Neural-network predictions (not simulated directly):

ML-DFT-HSE06 run on Mg3GaSn3B3Ru2 (F-43m) finished: predicted band gap = 0.00 eV
ML-DFT-r2SCAN run on amorphous ZrO2 with a largely disordered Pb3Zr metal gate, with 2 interfacial O atoms per nm² (remark: a learned potential made the glass) finished: unrelaxed work of separation = 2.67 J/m²
an ML model of a dielectric-dependent hybrid + spin-orbit coupling run on BaTiO3/LaAl0.25Sc0.75O3 on SrTiO3(001) (remark: this method failed a lab check) finished: electron barrier from the first layer into the second = 2.87 eV
ML-DFT-r2SCAN run on Na3Mo8N12 (C2/m), (3 1 -1) slab finished: work function = 3.66 eV
ML-DFT-r2SCAN run on Pt5Bi8I3 (C2/m), (3 1 -4) slab finished: adsorption energy of C by r2SCAN = 4.18 eV
an ML model of a dielectric-dependent hybrid + spin-orbit coupling run on junction between La0.5Bi0.5Al0.25Sc0.75O3 and NaTaO3 (substrate: Sr0.5Pb0.5HfO3(001)) (remark: this method failed a lab check) finished: hole barrier from the first layer into the second = 0.48 eV
ML-r2SCAN with hybrid band edges run on amorphous Zr0.6Si0.4O2/Si heterojunction (remark: a learned potential made the glass; this method failed a lab check) finished: electron barrier = 1.57 eV
ML-r2SCAN+U run on Ni4Ag2Rh3O9 (I-4m2) finished: predicted band gap = 0.00 eV
an ML model of a learned potential run on amorphous Si28.5La5.8O65.7 finished: density = 2.89 g/cm³
ML-r2SCAN+D3 run on amorphous arsenic-antimony-tellurium-selenium (22 at.% As, 7 at.% Sb, 6 at.% Te and 65 at.% Se) (remark: a learned potential made the glass) finished: predicted gap without tail states = 1.46 eV
ML-DFT-r2SCAN run on Rb2U2Te2PbO12 (R-3m) finished: static dielectric constant = 22.5
ML-r2SCAN+rVV10 run on Cs4Pb8Sn (I4mm) finished: formation energy = -0.29 eV per atom
ML-r2SCAN+rVV10 run on GaMoSeNF4 (P-1) finished: predicted band gap = 1.19 eV
ML-r2SCAN+rVV10 run on Ba2NiAs2 (C2/m) finished: bulk modulus = 48.5 GPa
ML-DFT-HSE06 run on Al7InN8 (Cm), vacancy on the N sublattice (VN) (remark: further charges may be stable) finished: transition level above valence band (0/-1) = 4.28 eV
ML-r2SCAN+rVV10 run on amorphous Zr36Al35Hf29 oxynitride with 38% N (remark: a learned potential made the glass) finished: formation energy = -2.73 eV/atom
an ML model of the study of a defect (r2SCAN, against HSE06's band edges) run on NaBaMoN3 (C2/c), S on the N site (SN) (remark: further charges may be stable) finished: defect's formation energy in mid-gap, under the growth that favours it = 1.49 eV
ML-DFT-r2SCAN run on CBi2 (P-3), (0001) slab finished: surface energy = 0.08 J/m²
ML-r2SCAN with HSE06 band edges run on Ni3B/GaP(110) Schottky junction (remark: this method failed a lab check) finished: electron barrier = 1.22 eV
ML-DFT-r2SCAN run on BaYMn4P4 (P4/mmm) finished: plasma frequency = 1.83 eV
ML-DFT-r2SCAN run on Sr4Pd2Ga3 (C2/m) finished: predicted band gap = 0.00 eV
ML-r2SCAN with HSE06 band edges run on C6H6BIO2 (P-1), I interstitial (I_i), defect formation energy minimized over growth conditions (remark: further charges may be stable) finished: formation energy with Fermi level in mid gap = 2.62 eV
ML-r2SCAN+rVV10 run on Sn4W3SO12 (Pm), (1 0 -1) slab finished: surface energy = 0.48 J/m²
ML-r2SCAN with HSE06 band edges run on La2Sn5/diamond(110) Schottky junction (remark: this method failed a lab check) finished: electron barrier = 4.12 eV